Surrogate-model predictions

Calculations on Te on the Si site next to interstitial Cr in silicon with ML-HSE06 (remark: shallow levels aren't counted) yield a transition level above valence band (+2/+1) of 0.47 eV.